* AuMg2La2Si (P3m1): ML-HSE06 predicted energy band gap 0.00 eV
* Al3Sc (111) on top of SrO-terminated SrTiO3 (001) (cubic perovskite structure): ML-r²SCAN+rVV10 with HSE06 band edges n-type Schottky barrier height 0.16 eV
* Mo4Pu3SrBa3P2O25 (P-1): ML-r²SCAN+U (remark: without LO-TO splitting) top zone-centre optical mode 1004 1/cm
* InSnY (P-62m): ML-r2SCAN bulk modulus B0 60 GPa
* Zn0.5Mg0.5S0.125Se0.875/Ga0.25Al0.75As on InP(110): ML-HSE06 with spin–orbit coupling (remark: this method failed a lab check) Ec(Ga0.25Al0.75As) - Ec(Zn0.5Mg0.5S0.125Se0.875) 0.17 eV
* largely disordered GaNi on amorphous HfO2 with 2 O/nm² between them: ML-r2SCAN (remark: a learned potential made the glass; this method failed a lab check) effective gate work function φm,eff 4.51 eV
* Ir (001) on top of C (001) (diamond structure): ML-r²SCAN+rVV10 with HSE06 band edges n-type Schottky barrier height 4.47 eV
* Au2Ti (I4/mmm): ML-r2SCAN shear modulus μ 51 GPa
* ordered Mg0.5Cd0.5Se (I-42d): ML-r²SCAN+rVV10 ΔHf -1.08 eV/atom
* TaSbO5 (Pnma): ML-DD-r²SCANH with spin-orbit coupling predicted energy band gap 5.45 eV
* LaGa2/O-terminated diamond (001): ML-r²SCAN with HSE06 band edges (remark: this method failed a lab check) n-type Schottky barrier height 3.97 eV
* Cu2CdSnTeSe3 (Cm), Ag on Cd's site: ML-HSE06 (remark: further charges may be stable) donor level (0/+) above Ev 0.01 eV
* amorphous Al62Zr29B9 oxide: ML-r²SCAN+rVV10 (remark: a learned potential made the glass) mass density (ρ) 3.90 g/cm3
* a-Si19.3Al12.6Sr5.2O62.8: ML-r²SCAN+rVV10 (remark: a learned potential made the glass) mass density (ρ) 2.79 g/cm3
* Sb17H9S19 (P1): ML-r²SCAN+rVV10 bulk modulus B0 17.3 GPa
* Ta4CP (C2/m), (111) facet: ML-RPBE ΔE_C (RPBE) 0.75 eV
* Ge0.5Si0.5/Ge0.25Si0.75 heterojunction (substrate: Si(001)): ML-HSE06 with spin–orbit coupling (remark: this method failed a lab check) Ec(Si0.75Ge0.25) - Ec(Si0.5Ge0.5) -0.10 eV
* Mg2TeS (Cm), B on Mg's site: ML-r²SCAN with HSE06 band edges (remark: further charges may be stable) acceptor level (-/0) above Ev 2.44 eV
* Pm-3m FeRh(100) on P-4m2 AlGaAs2(100) [zincblende (110)]: ML-r²SCAN+rVV10 with HSE06 band edges (remark: this method failed a lab check) n-type Schottky barrier height 0.95 eV
* Sn2Y24B9Se12S7 (P-6): ML-r2SCAN ΔHf -1.70 eV/atom
* Cd0.375Hg0.625S/Ga0.125Al0.875As heterojunction (substrate: AlAs0.875Sb0.125(001)): ML-HSE06 with spin–orbit coupling (remark: this method failed a lab check) Ec(Al0.875Ga0.125As) - Ec(Hg0.625Cd0.375S) 1.37 eV
* Ba3AsN (P63/mmc), K on Ba's site, in the growth that favours it most: ML-r²SCAN+rVV10 with HSE06 band edges (remark: further charges may be stable) E_form (EF at midgap) 0.49 eV
* ZrCu2K2S4 (C2/m): ML-r2SCAN mh 0.81 m0
* NbOI2 (niobium oxide diiodide) (C2), (100) facet: ML-r²SCAN+rVV10 ionization energy 5.50 eV